Predictions of a model fitted to DFT for possibly hypothetical materials (not simulated directly):

Q: What does ML-r²SCAN+U give for Cd2MnO4 (R3m)?
A: The hole mass is 2.75 mₑ.